Output of a DFT surrogate for real and hypothetical materials (not first-principles results)

ScSn2Zn2 (Cmcm)
functional: ML-DFT-r2SCAN
interband contribution to ε2 at 5 eV: 6.5

Nb(110) on WB(112) (α-MoB type)
functional: ML-r²SCAN+rVV10
interfacial distance: 1.7 Å